IrOs3Rh2Sb9 (P-4c2) was studied in ML-DFT-r2SCAN, where its spontaneous magnetization equals 0.018 T.
Within ML-r2SCAN+U, FeMnO10PtV2 (P42nm) is found to have a ΔH_f (incl. SOC) of -1.84 eV per atom.